Estimates for ideal, clean interfaces

1. Mo₃Si(111) on top of HfC(100): surrogate r2SCAN+rVV10 ideal work of separation 3.03 J m⁻²
2. Fe₃Al(100) on top of ScRh₃(111): surrogate r2SCAN+rVV10 ideal work of separation 4.19 J m⁻²